1. Ca₃HgTi₄O₁₂ [P4₂mc, #105]: ML-r²SCAN static dielectric constant 165
2. Sr₂Sc₂(Al₂O₅)(AlO₃)₂ [P1̄, #2]: ML-r²SCAN static dielectric constant 11
3. LaAs₃O₉·3H₂O [P6̄, #174]: ML-r²SCAN static dielectric constant 7
4. BaMgZrVO6 [P21/c]: ML-r²SCAN+U and HSE06 static dielectric constant 33
5. KPa₂O₅F [P4/mmm, #123]: ML-r²SCAN static dielectric constant 20
6. ScSiS3 [P-31m]: ML-r²SCAN and r²SCAN+rVV10 static dielectric constant 10
7. Zn₂InCr₃Se₈ [R3̄m, #166]: ML-r²SCAN and PBEsol+U static dielectric constant 15
8. RbAgPtSe₂S [C222₁, #20]: ML-r²SCAN and r²SCAN+rVV10 static dielectric constant 11
9. BiSbO₄ [P2₁/c, #14]: ML-r²SCAN+U, with PBEsol+U's ε∞ static dielectric constant 30
10. Na₂S₃ [Pnma, #62]: ML-r²SCAN and r²SCAN+rVV10 static dielectric constant 8
11. SrSnGeO5 [C2/c]: ML-r²SCANh static dielectric constant 11
12. KHf2SbSe6 [Pn-3m]: ML-r²SCAN and r²SCAN+rVV10 static dielectric constant 35
13. MgBe₂Se₃ [Imm2, #44]: ML-r²SCAN+rVV10 static dielectric constant 8
14. K2Zn7GaSn2As9 [C2/m]: ML-r²SCAN static dielectric constant 23
15. CsHoCoSe3 [Cmcm]: ML-r²SCAN+rVV10 and PBEsol+U static dielectric constant 12
16. CaHgSe₂ [R3̄m, #166]: ML-r²SCAN static dielectric constant 8
17. C₄H₁₀N₂ [P2₁/c, #14]: ML-r²SCAN+rVV10 and HSE06 static dielectric constant 3.6
18. Ba6N2Te3 [C2/c]: ML-r²SCAN and r²SCAN+rVV10 static dielectric constant 19
19. VSb(PO4)2 [P21/m]: ML-r²SCAN+U and HSE06 static dielectric constant 11
20. KYbSiS₄ [P2₁, #4]: ML-r²SCAN static dielectric constant 10
21. PdBr₂ [P2₁/c, #14]: ML-r²SCAN and r²SCAN+rVV10 static dielectric constant 7
22. SrMg2N2 [P-3m1]: ML-r²SCANh static dielectric constant 15
23. BiAlTeO6 [P-6c2]: ML-r²SCAN static dielectric constant 20
24. Ti8O15 [P-1]: ML-r²SCAN+U and HSE06 static dielectric constant 50
25. NaTlTe [Pnma, #62]: ML-r²SCAN static dielectric constant 26
26. Cs2NaSb [R3m]: ML-HSE static dielectric constant 12
27. Cs3AgO2 [Pnnm]: ML-r²SCAN static dielectric constant 10
28. Ag₂UW₂O₁₀ [P1̄, #2]: ML-r²SCAN static dielectric constant 16
29. NaAu(SO₄)₂ [P1̄, #2]: ML-r²SCAN static dielectric constant 6.4
30. PbWS₄ [I4₁/a, #88]: ML-r²SCANh static dielectric constant 27
31. Ti(PO₄)F [Pnma, #62]: ML-r²SCAN static dielectric constant 16
32. NaSm(BH₄)₄ [P4̄2m, #111]: ML-r²SCAN and r²SCAN+rVV10 static dielectric constant 4.8